compound & symmetry & theory & resistivity ρ at 300 K [uOhm cm] \\
\hline
CuIrTe$_{2}$ & #164 & ML-DFT-PBEsol & 25.4 \\
InBi$_{2}$ & #191 & ML-PBEsol + spin-orbit coupling & 29.8 \\